Approximate values from a learned model:

* Ce2Pd5Ni4 (Fmmm): ML-DFT (r2SCAN) Debye characteristic temperature 310 K
* triclinic Cu1 O3 S1 (P-1, no. 2): ML-DFT (r2SCAN) Debye characteristic temperature 311 K